Estimates, from a fitted model

Table. ML-estimated highest zone-center phonon frequency [wavenumbers].
SmH2S2I0.7Br0.3, 1876
PtLi2C2, 1855
IrCN2, 2056
BiZnS2, 314
RuZnMg4SrO8, 717
AlKBaF6, 613
Pt2CaSi2, 390
Sr3Nb2ZnO9, 823
HfMgCo2O6, 723
Bi4Al3GdO12, 788
Rb4Ba2LaI11, 132
cubic SrBa2TeO6 (Fm-3m, no. 225), 751
Sr2Fe0.57Ni0.43Te0.91O6, 756
Cs3S3Sb, 334
Cs2Ta4Ag4Se15Pd2, 290
W2N, 562